{"formula": "tetragonal CuGa₂MgRh₄", "sg": "P4/mmm, No. 123", "case": "(001) surface", "xc": "ML-r²SCAN", "ΔE_N* (r2SCAN) [eV]": -0.4}